Predictions of a model fitted to DFT for known or invented materials (not simulated directly):

According to ML-HSE06+SOC, Zn0.875Mg0.125S0.25Te0.75/In0.625Ga0.375As0.1875P0.8125 on InP(001) (remark: this method failed a lab check) has a barrier height for holes going from Zn0.875Mg0.125S0.25Te0.75 to In0.625Ga0.375As0.1875P0.8125 of 0.04 eV.